Machine-learning estimates, not calculations

When tetragonal Cu2CdGeTe4(001) covered by cubic Ac(100) is calculated with ML-predicted r2SCAN+rVV10 (remark: this method failed a lab check: work of separation), the interface separation energy is 2 J/m^2.
We ran ML-predicted r2SCAN+rVV10 on cubic Tl2PtCl6(110) covered by tetragonal Fe2B(101) (remark: this method failed a lab check: work of separation) and found that its interface separation energy is 1.11 J/m^2.
When orthorhombic SrN6(011) covered by cubic Pt(110) is calculated with ML-predicted r2SCAN+rVV10 (remark: this method failed a lab check: work of separation), the interface separation energy is 1.02 J/m^2.
We ran ML-predicted r2SCAN+rVV10 on tetragonal MnPt(101) covered by tetragonal In(001) and found that its interface separation energy is 2.09 J/m^2.
We ran ML-predicted r2SCAN+rVV10 on rhombohedral LaAlO3(10-14) covered by cubic HfMo2(110) (remark: this method failed a lab check: work of separation) and found that its interface separation energy is 2.45 J/m^2.
We ran ML-predicted r2SCAN+rVV10 on rhombohedral NaTlO2(10-14) covered by orthorhombic Pb3O4(100) and found that its interface separation energy is 0.67 J/m^2.
We ran ML-predicted r2SCAN+rVV10 on trigonal BeF2(10-10) covered by hexagonal Ta5N6(0001) (remark: this method failed a lab check: work of separation) and found that its interface separation energy is 1.52 J/m^2.
When cubic ZnS(100) covered by TaN(10-10) (P-6m2) is calculated with ML-predicted r2SCAN+rVV10 (remark: this method failed a lab check: work of separation), the interface separation energy is 0.57 J/m^2.
When orthorhombic Ru2Si(010) covered by cubic YB12(110) is calculated with ML-predicted r2SCAN+rVV10, the interface separation energy is 4.44 J/m^2.
We ran ML-predicted r2SCAN+rVV10 on cubic BaO(100) covered by monoclinic Bi2In4S9(100) and found that its interface separation energy is 0.38 J/m^2.
When tetragonal Cu2S(101) covered by orthorhombic ScGe(010) is calculated with ML-predicted r2SCAN+rVV10 (remark: this method failed a lab check: work of separation), the interface separation energy is 1.69 J/m^2.
We ran ML-predicted r2SCAN+rVV10 on orthorhombic Sb2S3(100) covered by cubic Rb3AuO(110) and found that its interface separation energy is 0.57 J/m^2.
We ran ML-predicted r2SCAN+rVV10 on tetragonal NbRu(110) covered by hexagonal Ru(10-11) and found that its interface separation energy is 5.54 J/m^2.
We ran ML-predicted r2SCAN+rVV10 on orthorhombic Gd3NbO7(100) covered by orthorhombic LaCrO3(001) and found that its interface separation energy is 1.68 J/m^2.
We ran ML-predicted r2SCAN+rVV10 on rhombohedral RbYS2(10-11) covered by hexagonal AlN(10-10) and found that its interface separation energy is 0.66 J/m^2.
We ran ML-predicted r2SCAN+rVV10 on P-421c Pd4Se(001) on Fm-3m Co2MnSn(100) and found that its interface separation energy is 4.03 J/m^2.
We ran ML-predicted r2SCAN+rVV10 on Pm-3m KMgF3(110) on P-43m Cu3TaS4(110) and found that its interface separation energy is 0.68 J/m^2.
We ran ML-predicted r2SCAN+rVV10 on cubic DyNiSb(110) covered by rhombohedral CuRhO2(10-14) and found that its interface separation energy is 2.59 J/m^2.
When Fm-3m Co2MnSi(211) on Pm-3m TiIr3(100) is calculated with ML-predicted r2SCAN+rVV10, the interface separation energy is 4.82 J/m^2.
When Im-3m Mo(110) on Immm Nb3B4(001) is calculated with ML-predicted r2SCAN+rVV10, the interface separation energy is 4.7 J/m^2.
We ran ML-predicted r2SCAN+rVV10 on hexagonal GaN(11-20) covered by tetragonal NbGa3(001) (remark: this method failed a lab check: work of separation) and found that its interface separation energy is 2.34 J/m^2.
When trigonal Ge2As2Te5(0001) covered by tetragonal BaNb4O6(001) is calculated with ML-predicted r2SCAN+rVV10 (remark: this method failed a lab check: work of separation), the interface separation energy is 0.72 J/m^2.
When Ni(111) on Si-ended RuSi(111) (caesium chloride structure) is calculated with ML-predicted r2SCAN+rVV10 (remark: this method has passed no lab check, and failed one on pairs that react), the work of interfacial separation per unit area is 4.02 J/m^2.
When rhombohedral CuRhO2(10-14) covered by orthorhombic CaTi2O4(010) is calculated with ML-predicted r2SCAN+rVV10 (remark: this method failed a lab check: work of separation), the interface separation energy is 3.24 J/m^2.
We ran ML-predicted r2SCAN+rVV10 on rhombohedral AgScO2(0001) covered by rhombohedral B13C2(01-15) (remark: this method failed a lab check: work of separation) and found that its interface separation energy is 2.05 J/m^2.
We ran ML-predicted r2SCAN+rVV10 on I41md NbAs(103) on I222 Ag2BaSnS4(100) (remark: this method failed a lab check: work of separation) and found that its interface separation energy is 0.84 J/m^2.
When cubic OsSi(100) covered by orthorhombic PrScO3(100) is calculated with ML-predicted r2SCAN+rVV10, the interface separation energy is 2.14 J/m^2.
When orthorhombic SnWO4(010) covered by hexagonal MoN(11-20) is calculated with ML-predicted r2SCAN+rVV10 (remark: this method failed a lab check: work of separation), the interface separation energy is 1.29 J/m^2.
When Pmmn TaNi3(010) on P4/mbm Ta3B2(110) is calculated with ML-predicted r2SCAN+rVV10, the interface separation energy is 5.37 J/m^2.
When Fm-3m ZrC(100) on Fm-3m ScSe(100) is calculated with ML-predicted r2SCAN+rVV10, the interface separation energy is 1.2 J/m^2.
We ran ML-predicted r2SCAN+rVV10 on Pm-3m TaIr3(110) on Pm-3m CoAl(100) and found that its interface separation energy is 6.45 J/m^2.
When cubic KBr(100) covered by cubic MgO(100) is calculated with ML-predicted r2SCAN+rVV10, the interface separation energy is 0.26 J/m^2.